# Neural-network predictions for possibly hypothetical materials (not calculations)

ML-r²SCAN+rVV10 shifted to the HSE06 gap run on Ge₁₄H₂₁NO [P2₁, no. 4] finished: refractive-index anisotropy at 589 nm = 0.11
ML-r²SCAN shifted to the HSE06 gap run on copper aluminum tin sulfide CuAlSnS₄ [Imma, no. 74] finished: refractive-index anisotropy at 589 nm = 0.15
ML-r²SCAN shifted to the HSE06 gap run on Ra₂SeO₅ [C2, no. 5] finished: refractive-index anisotropy at 589 nm = 0.05
ML-r²SCAN+U shifted to the HSE06 gap run on FeTiO₃F [Cc, no. 9] finished: refractive-index anisotropy at 589 nm = 0.20
ML-r²SCAN+rVV10 shifted to the HSE06 gap run on Bi(TcO₃)(SO₃) [C2/c, no. 15] finished: refractive-index anisotropy at 589 nm = 1.0
ML-r²SCAN+rVV10 shifted to the HSE06 gap run on BeInGaTeS₃ [P1, no. 1] finished: refractive-index anisotropy at 589 nm = 0.12
ML-r²SCAN shifted to the HSE06 gap + SOC run on CsP₂H₂I₂F₉ [P4/mmm, no. 123] finished: refractive-index anisotropy at 589 nm = 0.3
ML-r²SCAN+U shifted to the HSE06 gap run on Ca₂CrAsO₆ [P2₁/c, no. 14] finished: refractive-index anisotropy at 589 nm = 0.014